# Properties predicted by machine learning for materials that may not exist

ML-r²SCAN+rVV10 run on Al2GeSiTe6 in P1 finished: shear modulus G = 14 GPa